Machine-learning estimates, not calculations

When orthorhombic Ge2ON2 (110) covered by M'-GdTaO4 (001) is calculated with ML-predicted r²SCAN+rVV10, the W_sep is 2.1 J/m^2.
We ran ML-predicted r²SCAN+rVV10 on cubic GaAs (110) covered by orthorhombic SrZnO2 (100) and found that its W_sep is 0.6 J/m^2.